## WSi₂ (001)/Ba₄As₂O (101)
ML-r²SCAN+rVV10 results
interface dipole: 2.82 eV

## monoclinic Ra₃SrNi₄F₁₆ (space group Cm, #8)
ML-r2SCAN results
electron density of states mass: 13.2 m_e

## K6MgSe4 (space group P63mc)
ML-r2SCAN results
reflectance below the gap: 0.089

## orthorhombic Ba₂MgBiSb (space group Cmc2₁, #36)
ML-r²SCAN + spin-orbit coupling results
valence spin splitting coefficient α: 0.4953 eV Å

## orthorhombic YCu₃Ga₂ (space group Cmmm, #65)
ML-r2SCAN results
mean interband ε2 from 800 to 2500 nm: 25.4

## Zr6FeSn2 (space group P-62m)
ML-r2SCAN results
interband ε2 (1.25 eV): 26.7

## cubic Rb₂AgInF₆(1 0 0) (space group Fm3̄m, #225), from the bulk band edges
ML-HSE06 results
electron affinity: 2.24 eV

## non-crystalline Al–B–O–N (22.8 at.% Al, 18.7 at.% B, 50.9 at.% O and 7.6 at.% N)
ML-r²SCAN with HSE06's shift results
remark: a learned potential made the glass; this method failed a lab check
refractive index at 633 nm: 1.653